Task: estimate the ML-hybrid DFT (HSE06) result for BaNbReO7 (space group R-3, rhombohedral).
Answer: estimated lowest direct bandgap 4.5 eV

Q: What does ML-r²SCAN+rVV10 give for C12H8FeN2 (space group P21/m, monoclinic)?
A: The estimated lowest direct bandgap is 2.7 eV.

Q: What does ML-r²SCAN+U give for Zn2Ni(AsO4)2 (space group P-1)?
A: The estimated lowest direct bandgap is 2.9 eV.

Task: estimate the ML-r²SCAN+rVV10 result for SiF4 (space group Cmmm, orthorhombic).
Answer: estimated lowest direct bandgap 8.1 eV

Task: estimate the ML-hybrid DFT (HSE06) result for Sc2Mg4O9 (space group P-3c1, trigonal).
Answer: estimated lowest direct bandgap 4.2 eV

Task: estimate the ML-DFT (r2SCAN) result for Mg3CdFeSbF7 (space group C2/m, monoclinic).
Answer: estimated lowest direct bandgap 0.9 eV

Task: estimate the ML-r²SCAN+U result for Sr2Sc3Ti2O10 (space group Pm, monoclinic).
Answer: estimated lowest direct bandgap 0.7 eV

Task: estimate the ML-hybrid DFT (HSE06) result for K3Ag3Sb2S6 (space group P-1).
Answer: estimated lowest direct bandgap 2.7 eV

Q: What does ML-hybrid DFT (HSE06) give for CaSe2O7 (space group P-1, triclinic)?
A: The estimated lowest direct bandgap is 5.7 eV.

Q: What does ML-hybrid DFT (HSE06) give for KTb(SO4)2 (space group P-1) (remark: 4f levels left out)?
A: The estimated lowest direct bandgap is 7.8 eV.

Q: What does ML-GW (G0W0 from r²SCAN) give for Te3SO8 (space group P-1, triclinic)?
A: The estimated lowest direct bandgap is 5.0 eV.

Task: estimate the ML-r²SCANh result for KDyO2 (space group I41/amd) (remark: 4f levels left out).
Answer: estimated lowest direct bandgap 5.4 eV